Estimated by a model fitted to DFT

## cubic boron arsenide (110)/cubic sodium bromide (110) interface
surrogate r²SCAN+rVV10 results
separation work: 0.27 J m-2

## Pm-3n Nb3Ge(111) on R-3m Bi3Se4(0001)
surrogate r²SCAN+rVV10 results
separation work: 2.93 J m-2

## tetragonal K₂HgO₂(001)/cubic calcium telluride (100) interface
surrogate r²SCAN+rVV10 results
separation work: 0.22 J m-2

## Fd-3m Si(111) on Fm-3m ThO2(111)
surrogate r²SCAN+rVV10 results
separation work: 1.17 J m-2

## orthorhombic Pd₃S(001)/orthorhombic rubidium tetrachlorozincate (010) interface
surrogate r²SCAN+rVV10 results
remark: this method failed a lab check: work of separation
separation work: 0.48 J m-2

## trigonal gallium phosphate (0001)/α-SnWO₄(010) interface
surrogate r²SCAN+rVV10 results
separation work: 0.63 J m-2

## C15 YRh₂(100)/cubic silicon(110) interface
surrogate r²SCAN+rVV10 results
remark: this method failed a lab check: work of separation
separation work: 3.55 J m-2

## fcc copper(111)/D022 NbGa₃(101) interface
surrogate r²SCAN+rVV10 results
separation work: 3 J m-2

## Im-3m Mo(110) on R-3m CaGa2As2(11-20)
surrogate r²SCAN+rVV10 results
remark: this method failed a lab check: work of separation
separation work: 2.61 J m-2

## L12 NbRh₃(100)/hexagonal LaZn₅(0001) interface
surrogate r²SCAN+rVV10 results
separation work: 4.24 J m-2

## fcc silver(110)/orthorhombic strontium stannate (001) interface
surrogate r²SCAN+rVV10 results
remark: this method failed a lab check: work of separation
separation work: 1.11 J m-2

## P4/mmm MnPt(001) on Fddd TiSi2(001)
surrogate r²SCAN+rVV10 results
separation work: 3.65 J m-2

## Fm-3m Cu(111) on P4/mmm K2PtCl4(001)
surrogate r²SCAN+rVV10 results
remark: this method failed a lab check: work of separation
separation work: 0.22 J m-2

## Pm-3m TiRu(111) on Fm-3m HfB12(100)
surrogate r²SCAN+rVV10 results
separation work: 4.61 J m-2

## 1T'-MoTe₂(001)/tetragonal magnesium silicon arsenide (110) interface
surrogate r²SCAN+rVV10 results
remark: this method failed a lab check: work of separation
separation work: 0.23 J m-2

## rhombohedral B₁₃C₂(011̄2)/monoclinic HZO(102̄) [ferroelectric hafnia (210)] interface
surrogate r²SCAN+rVV10 results
remark: this method failed a lab check: work of separation
separation work: 3.19 J m-2